# Learned estimates of DFT results for possibly hypothetical materials (not calculations)

## Bi2W3O12 [Pba2], (110) surface
ML-r2SCAN results
ionization potential (IP): 7.45 eV

## Bi4As2Se3 [P-3m1], (0001) surface
ML-r²SCAN+D4 results
ionization potential (IP): 5.91 eV

## hexagonal CaF2 [P-62m], (0001) face
ML-r2SCAN results
ionization potential (IP): 8.61 eV

## triclinic Li4MoO5 [P-1], (010) face
ML-r2SCAN results
ionization potential (IP): 5.91 eV

## monoclinic Li2RuVO6 [Pc], (010) face
ML-r2SCAN results
ionization potential (IP): 6.39 eV

## tetragonal Cs2MgSiSe4 [I-42m], (001) face
ML-r2SCAN results
ionization potential (IP): 3.44 eV

## monoclinic HgZn4Si5As10 [C2], (100) face
ML-r2SCAN results
ionization potential (IP): 5.25 eV

## cubic In2O3 [Ia-3], (111) face
ML-r²SCAN+rVV10 results
ionization potential (IP): 6.50 eV